Formula & Theory & Remark & Zero-frequency dielectric constant \\
\hline
amorphous Al39Si31B30 oxide & ML-r2SCAN & a learned potential made the glass & 4.98 \\
amorphous Sn-In-Ge-O (cation ratio Sn:In:Ge = 64:23:13) & ML-r2SCAN & a learned potential made the glass & 14.4 \\